- Ba₂YNb₂VO₁₀ (R3m, #160): ML-DFT (r2SCAN) (remark: without LO-TO splitting) highest zone-center phonon frequency 809 cm⁻¹
- LaMn₄V₃Pb₆O₂₂ (Cc, #9): ML-r2SCAN+U (remark: without LO-TO splitting) highest zone-center phonon frequency 868 cm⁻¹
- YOCl (P4/nmm, #129): ML-DFT (r2SCAN) (remark: without LO-TO splitting) highest zone-center phonon frequency 529 cm⁻¹
- RbHo2Cu3Bi5 (P4/nmm): ML-DFT (r2SCAN) (remark: without LO-TO splitting) highest zone-center phonon frequency 166 cm⁻¹
- Na3Y2(BO3)3 (Fm-3m): ML-DFT (r2SCAN) (remark: without LO-TO splitting) highest zone-center phonon frequency 1340 cm⁻¹
- YAlTe₂Pd₂O₄ (Pm, #6): ML-DFT (r2SCAN) (remark: without LO-TO splitting) highest zone-center phonon frequency 723 cm⁻¹
- In₅As₃Se₃ (Pmm2, #25): ML-r2SCAN+rVV10 (remark: without LO-TO splitting) highest zone-center phonon frequency 242 cm⁻¹
- Sr₃Ga₂N₄ (Pnna, #52): ML-DFT (r2SCAN) (remark: without LO-TO splitting) highest zone-center phonon frequency 647 cm⁻¹
- Sn₂Al₂S₅ (Pbca, #61): ML-DFT (r2SCAN) (remark: without LO-TO splitting) highest zone-center phonon frequency 502 cm⁻¹
- KGdBeF₆ (P2₁/m, #11): ML-DFT (r2SCAN) (remark: without LO-TO splitting) highest zone-center phonon frequency 876 cm⁻¹
- Li10GeLu2O10 (C2/m): ML-DFT (r2SCAN) (remark: without LO-TO splitting) highest zone-center phonon frequency 730 cm⁻¹
- NiTcSb₂O₆ (C2/c, #15): ML-r2SCAN+U (remark: without LO-TO splitting) highest zone-center phonon frequency 740 cm⁻¹
- MgGa2GeO6 (P-1): ML-DFT (r2SCAN) (remark: without LO-TO splitting) highest zone-center phonon frequency 820 cm⁻¹
- Ca₇VMo₈O₃₂ (P1, #1): ML-DFT (r2SCAN) (remark: without LO-TO splitting) highest zone-center phonon frequency 922 cm⁻¹
- CuSr₁₄AlO₁₆ (Pmmm, #47): ML-DFT (r2SCAN) (remark: without LO-TO splitting) highest zone-center phonon frequency 619 cm⁻¹
- KGeBr₃ (Cmcm, #63): ML-HSEsol (remark: without LO-TO splitting) highest zone-center phonon frequency 188 cm⁻¹
- Li₂AlBS₄ (I4̄, #82): ML-HSEsol (remark: without LO-TO splitting) highest zone-center phonon frequency 631 cm⁻¹
- BaTiOH₄ (Pbcm, #57): ML-DFT (r2SCAN) (remark: without LO-TO splitting) highest zone-center phonon frequency 1791 cm⁻¹
- AgOsOCl₄ (P1̄, #2): ML-DFT (r2SCAN) (remark: without LO-TO splitting) highest zone-center phonon frequency 749 cm⁻¹
- LiFe₅O₈ (F4̄3m, #216): ML-PBEsol+U (remark: without LO-TO splitting) highest zone-center phonon frequency 669 cm⁻¹
- Co₈TeO₁₀ (I4̄, #82): ML-DFT (r2SCAN) (remark: without LO-TO splitting) highest zone-center phonon frequency 645 cm⁻¹
- CoMn₃O₈ (R3̄m, #166): ML-r2SCAN+U (remark: without LO-TO splitting) highest zone-center phonon frequency 630 cm⁻¹
- SbSc₃Ti₅O₁₆ (C2/m, #12): ML-DFT (r2SCAN) (remark: without LO-TO splitting) highest zone-center phonon frequency 805 cm⁻¹
- Bi₂₄Sb₂O₄₁ (P222, #16): ML-DFT (r2SCAN) (remark: without LO-TO splitting) highest zone-center phonon frequency 723 cm⁻¹
- ScP₃O₉ (Imma, #74): ML-DFT (r2SCAN) (remark: without LO-TO splitting) highest zone-center phonon frequency 1331 cm⁻¹
- ZnAg6C9O7 (C2/c): ML-DFT (r2SCAN) (remark: without LO-TO splitting) highest zone-center phonon frequency 2031 cm⁻¹
- BaSr₂(PO₄)₂ (R3̄, #148): ML-r2SCAN+U (remark: without LO-TO splitting) highest zone-center phonon frequency 1066 cm⁻¹
- CuBiHfFeO₆ (R3, #146): ML-r2SCAN+U (remark: without LO-TO splitting) highest zone-center phonon frequency 702 cm⁻¹
- La₂O₃ (Ia3̄, #206): ML-DFT (r2SCAN) (remark: without LO-TO splitting) highest zone-center phonon frequency 513 cm⁻¹
- MgCdSeS (P3m1): ML-r2SCAN+rVV10 (remark: without LO-TO splitting) highest zone-center phonon frequency 322 cm⁻¹
- C₈H₅Cl₂NO (P2₁/c, #14): ML-DFT (r2SCAN) (remark: without LO-TO splitting) highest zone-center phonon frequency 3136 cm⁻¹
- Fe₆In₇GaO₂₁ (Pm, #6): ML-r2SCAN+U (remark: without LO-TO splitting) highest zone-center phonon frequency 707 cm⁻¹